Approximate values: calculated results with some random noise added.

For the tin dopant replacing silicon at site 2 of atomic plane 3 (coordinated by 4 Si) at the interface between silicon and amorphous Mo0.33Si0.67, sample 2, approximate HSE06 + SOC gives the ΔSBH for electrons as 0.1 eV.
For the ΔSBH for electrons of interstitial Se in the amorphous film of an a-Ti0.50Si0.50/Si contact (site 3, 1 Ti and 6 Si neighbors, wide sample 2), approximate r2SCAN (VASP, relaxed) yields 0.07 eV.
Approximate r2SCAN (VASP, relaxed, force limit: 0.01) | a substitutional boron impurity at the a-Ti0.33(Si,Ge)0.67-on-Si0.5Ge0.5 contact (sample 4, atomic plane 4, Si site 2, first shell of 3 Ge and 1 Si) | ΔSBH for electrons | about 0.63 eV
For the arsenic dopant replacing silicon at site 1 of atomic plane 2 (coordinated by 4 Si) at the interface between silicon and amorphous Ti0.50Si0.50, sample 17, approximate r2SCAN (VASP, relaxed) gives the ΔSBH for electrons as about -0.28 eV.
The table lists the approximate r2SCAN (VASP, relaxed) ΔSBH for electrons for the Ga_Ge substitutional defect with 3 Ti, 1 Ge and 3 Si neighbours in the a-Ti0.50(Si,Ge)0.50 contact layer on Si0.5Ge0.5 (site 10 of sample 7) as about 0.00 eV.
The entry for the gallium dopant replacing silicon at site 1 of atomic plane 5 (coordinated by 4 Si) at the interface between silicon and amorphous Ti0.50Si0.50, sample 3 records the approximate r2SCAN (VASP, relaxed) ΔSBH for electrons as about 0.8 eV.
The approximate HSE06 + SOC data give the ΔSBH for electrons for B for Si in plane 1 (site 1, with 1 Ti and 4 Si as neighbours) at a contact of amorphous Ti0.50Si0.50 on Si, sample 10 as 0.2 eV.
The approximate HSE06 (VASP, unrelaxed) functional places the ΔSBH for electrons for Si0.5Ge0.5 contacted by amorphous Ti0.50(Si,Ge)0.50 (sample 10) with In in place of Ge at site 3 of plane 4 (neighboring atoms: 2 Ge, 2 Si) at about 0.68 eV.
